Predictions of a model fitted to DFT for known or invented materials (not first-principles results)

With ML-r2SCAN + SOC, we obtain for AlLaCaO$_{4}$ (P2$_{1}$/m, no. 11) a valence-band spin splitting Δ$_{v}$ of 0.00 meV.